Surrogate-model predictions

Q: What does estimated HSE06 hybrid DFT give for the Cd_{Zn}-Si_{O} associate in wurtzite ZnO (remark: shallow levels aren't counted)?
A: The (4+/2+) thermodynamic transition level above the valence band edge is 0.57 eV.

Task: estimate the ML-predicted HSE06 hybrid DFT result for the Be_{Si}-Sn_{Si} associate in diamond cubic Si (remark: shallow levels aren't counted).
Answer: (0/-) thermodynamic transition level above the valence band edge 0.1 eV

Q: What does ML-predicted HSE06 hybrid DFT give for the Mo_{Al}-N_{i} associate in 2H-AlN (remark: shallow levels aren't counted)?
A: The (2-/3-) thermodynamic transition level above the valence band edge is 5.34 eV.

Task: estimate the ML-estimated HSE06 hybrid DFT result for the V_{O}-H_{i} associate in Si2N2O in Cmc2_1.
Answer: binding energy Eb for V_{O}× + H_{i}• ⇌ (V_{O}–H_{i})• (positive if bound) 1.33 eV